Learned estimates of DFT results for possibly hypothetical materials (not simulated directly):

Task: estimate the ML-r²SCAN result for Sr$_3$Al$_2$SbO$_9$ (P-3m1, No. 164).
Answer: wavelength of the dip in reflectivity 639 nm

Task: estimate the ML-r2SCAN+U shifted to the HSE06 gap result for Mg$_3$Ca$_2$O$_8$ (Cmmm, No. 65).
Answer: refractive-index anisotropy at 589 nm 0.13